Predictions of a model fitted to DFT for materials that may not exist.

Q: What does ML-r²SCAN give for HfSc2Ni2Pd (Pmm2)?
A: The average linear thermal expansion coefficient at 300 K is 10.7 ×10⁻⁶ K⁻¹.